Estimates for ideal, clean interfaces

1. B3 BeTe (110) covered by tetragonal CuAu (101): ML-r2SCAN+rVV10 (remark: this method failed a lab check: work of separation) work per unit area to separate the interface into two free surfaces 0.9 J/m^2
2. tetragonal TaP (001) covered by tetragonal Ta4N5 (001): ML-r2SCAN+rVV10 work per unit area to separate the interface into two free surfaces 3.5 J/m^2
3. monoclinic TaON (100) covered by orthorhombic Ba2ZnSb2 (010): ML-r2SCAN+rVV10 work per unit area to separate the interface into two free surfaces 1 J/m^2
4. monoclinic SrNb2O6 (010) covered by cubic MgPd (110): ML-r2SCAN+rVV10 (remark: this method failed a lab check: work of separation) work per unit area to separate the interface into two free surfaces 1.1 J/m^2
5. cubic K2O (111) covered by orthorhombic Nb2B3 (111): ML-r2SCAN+rVV10 (remark: this method failed a lab check: work of separation) work per unit area to separate the interface into two free surfaces 1.4 J/m^2
6. orthorhombic GdScO3 (100) covered by tetragonal ZnSiAs2 (110): ML-r2SCAN+rVV10 work per unit area to separate the interface into two free surfaces 1.5 J/m^2